Formula & Symmetry & Case & Method & Result \\
\hline
orthorhombic Al$_9$Pt$_2$La$_3$ & No. 71 & - & ML-r²SCAN & reflectance at 450 nm 55.2 % \\
TaRu(101) (P4/mmm) deposited on Y$_2$C(0001) (R-3m) & - & - & ML-r2SCAN+rVV10 & Φ(TaRu) − Φ(Y$_2$C) 0.74 eV \\
orthorhombic GaIr$_2$Sc$_6$ & No. 71 & - & ML-r²SCAN & magnetic moment 0.001 μB/atom \\
Hf2In8Ga & P4/mmm & - & ML-r²SCAN & lowest principal unscreened plasma frequency 4.26 eV \\
orthorhombic GaSN$_3$F$_{10}$ & No. 52 & T = 300 K & ML-r2SCAN+rVV10 & frequency at 90% cumulative lattice thermal conductivity 175 cm⁻¹ \\
cubic GaRu$_2$Mg & No. 225 & - & ML-r²SCAN & energy of formation including the spin-orbit interaction -0.14 eV atom⁻¹ \\
cubic ZnPdRhMg & No. 216 & - & ML-r²SCAN & absorption cross section per unit volume of a small sphere in water from 400 to 700 nm 20.6 μm²/μm³ \\
monoclinic Co$_2$TeO$_2$ & No. 11 & - & ML-r2SCAN+rVV10 & cohesion energy 4.36 eV atom⁻¹ \\